rhombohedral ordered Mg₀.₅Cd₀.₅Te [R3m, no. 160], H at an interstitial site, in the growth that favours it most; ML-r2SCAN+rVV10 with HSE06 band edges (remark: further charges may be stable); defect formation energy E^f for a mid-gap Fermi level: 2.0 eV
orthorhombic ordered Mg₀.₂₅Cd₀.₇₅O [Pmn2₁, no. 31], temperature: 300; ML-r2SCAN; isotopically pure average lattice thermal conductivity at 300 K (r2SCAN, BTE): 8 W m-1 K-1
Pt₂Ga₃/zinc oxide (0001) Schottky contact; ML-r2SCAN; interface energy per unit area: 1.0 J/m2
orthorhombic YWO₄ [Cmmm, no. 65]; ML-r2SCAN (remark: without LO-TO splitting); ω_max(Γ): 821 cm⁻¹
orthorhombic BaZnF₄ [Cmc2₁, no. 36], Ni-for-Zn substitution; ML-r2SCAN with HSE06 band edges (remark: further charges may be stable); acceptor ionization energy (-/0): 5.9 eV
triclinic Hf₃PbO₈ [P1̄, no. 2], neutral Hf vacancy, Hf-rich; ML-r2SCAN; E_form: 14.9 eV
Ti47TaGe47B [Pm]; ML-r2SCAN; ΔHf: -0.6 eV/atom
ScNi3Al2 [P-6]; ML-r2SCAN; free-carrier plasma frequency: 3.8 eV
orthorhombic GeSbSe [Pnma, no. 62]; ML-r2SCAN; effective mass (holes): 0.8 m₀
monoclinic Ni₂BaWO₆ [P2₁/c, no. 14], Baᵢ diffusion, ion charge: 2, path: the easiest; ML-r2SCAN on a learned potential's paths; barrier height for migration: 0.9 eV
amorphous Si54Mg29Ge17 oxynitride with 12% N; ML-r2SCAN with HSE06's shift (remark: a learned potential made the glass; this method failed a lab check); predicted Tauc gap energy ET: 5.0 eV
junction between K₀.₅Na₀.₅TaO₃ and Ba₀.₅Pb₀.₅ZrO₃, (001) orientation, at the in-plane lattice constant of PbSnO₃; an ML model of a dielectric-dependent hybrid+SOC (remark: this method failed a lab check); CBO (Ba₀.₅Pb₀.₅ZrO₃ relative to K₀.₅Na₀.₅TaO₃): 1.0 eV
monoclinic KSrScSi₂O₇ [P2₁/c, no. 14]; ML-r2SCAN; ΔHf: -3.2 eV/atom
monoclinic Ag₂CdSiTeS₃ [Cm, no. 8]; ML-r2SCAN+rVV10; G: 15 GPa
Pm-3m NbRh3(100) on Pm-3m LaAlO3(110); ML-r2SCAN+rVV10 with HSE06 band edges (remark: this method failed a lab check); ΦBn: 0.9 eV
orthorhombic Ca₄SbNSe [Cmcm, no. 63]; ML-HSE06; high-frequency relative permittivity: 6.7